tetragonal Pt₈Al₂Mg₆EuCa₃ [P4/mbm] was studied in ML-r2SCAN meta-GGA, where its intensity reflection coefficient at 633 nm equals 66 %.
tetragonal NiErBN [P4/nmm] was studied in ML-r2SCAN meta-GGA, where its intensity reflection coefficient at 633 nm equals 36 %.